Estimated by a model fitted to DFT

Formula & Symmetry & Case & Method & Result \\
\hline
Cu2O & Pn-3m & F on O's site next to S on O's site & ML-estimated HSE06 & binding energy (positive if they attract) (F_O(+1) + S_O(0) → F_O–S_O(+1)) 0.05 eV \\
sphalerite (ZnS) & - & Zn–Fe defect pair ($\mathrm{Zn_{i}}$–$\mathrm{Fe_{i}}$) & ML-predicted HSE06 & binding energy (positive if they attract) (Fermi level at the valence band's top) -1.4 eV \\